LaSnZr [#140] by ML-DFT-r2SCAN → predicted band gap 0.00 eV
La3Zn8Zr [#156] by ML-DFT-r2SCAN → bulk modulus 71 GPa
CdRu2Y3 [#123], (111) surface plane by ML-DFT-r2SCAN → work function 3.33 eV
GeO5V [#15], neutral vanadium vacancy defect, V-rich chemical potentials by ML-DFT-r2SCAN → formation energy 12.01 eV